Estimates from a network trained on simulations for real and hypothetical materials (not calculations)

Q: What does ML-r2SCAN+U give for MoGa2InO6 [C2/c] (300 K)?
A: The cutoff frequency for 90% of the phonon heat transport is 138 cm-1.

Q: What does ML-r2SCAN with spin–orbit coupling give for MgSiTe8PdRu2 [P2_1]?
A: The CB spin-splitting coefficient α is 0.2081 eV Å.

Task: estimate the ML-r2SCAN result for Y6GeAs5 [C2/m].
Answer: product of bulk resistivity and mean free path (ρ_0λ) along the optimal axis 28.6 ×10⁻¹⁶ Ω m²

Q: What does ML-r2SCAN give for thallium(I) borohydride (TlBH4) [P4_2/nmc]?
A: The electron effective mass m_n* (density of states) is 1.40 m_0.